Formula	Theory	Dens. [g/cm^3]
melt-quenched amorphous Si0.65Y0.2Mg0.15OxNy (N/(N+O) = 0.36)	an ML model of a learned potential	3.32
amorphous As57Sr33Y10 oxynitride with 6% N	an ML model of a learned potential	4.22
melt-quenched amorphous Ge29Sb18Se34Te19	an ML model of a learned potential	5.14
melt-quenched amorphous Si0.72Sn0.18Ti0.1OxNy (N/(N+O) = 0.12)	an ML model of a learned potential	2.87
melt-quenched amorphous Ta0.35Y0.31Si0.29Al0.05O1.995	an ML model of a learned potential	5.25
melt-quenched amorphous As11Ge25Se13Si9Te42	an ML model of a learned potential	4.77
melt-quenched amorphous Si0.71Al0.21Ta0.08O1.935	an ML model of a learned potential	2.66
melt-quenched amorphous Si0.69Ta0.31OxNy (N/(N+O) = 0.26)	an ML model of a learned potential	4.15
melt-quenched amorphous As9Ge13Se66Te12	an ML model of a learned potential	4.29
amorphous As41Te59	an ML model of a learned potential	5.45
melt-quenched amorphous Al0.54Sr0.46O1.27	an ML model of a learned potential	3.66
amorphous Si32Ge17S51	an ML model of a learned potential	2.20
amorphous Si60Al25Ti9La6 oxide	an ML model of a learned potential	2.61
melt-quenched amorphous Al0.54Si0.46OxNy (N/(N+O) = 0.21)	an ML model of a learned potential	2.73
melt-quenched amorphous Si0.49Y0.35Mg0.16O1.665	an ML model of a learned potential	3.54
melt-quenched amorphous As8Ge48Se44	an ML model of a learned potential	4.66